# Values estimated by a neural network for possibly hypothetical materials

monoclinic Bi2 O6 Sn1 Zn1(113̄) surface in No. 14 | ML-r2SCAN meta-GGA | ionization energy: 5.85 eV